Rough figures, taken from calculations and perturbed at random

Compound  Symmetry  System  Theory  Migration barrier Em in the [0 0 1] direction [eV]
HfO2  P21/c  Be migration by the interstitial mechanism, monoclinic, charge +2  approximate r2SCAN  0.34